Estimated by a model fitted to DFT

polar orthorhombic hafnium oxide (Pca21, #29), interstitial vanadium diffusion, neutral charge state by estimated HSE06 => migration barrier 2.24 eV
α-Al2O3 (R-3c), Sc on the Al sublattice and one Hf atom in place of a host Al atom on neighbouring sites by estimated HSE06 (remark: shallow levels aren't counted) => -1/-2 thermodynamic level (from VBM) 7.87 eV
SiC, Ca_C–V_C pair carrying total charge -2, 3C by ML-predicted r2SCAN => migration barrier 4.73 eV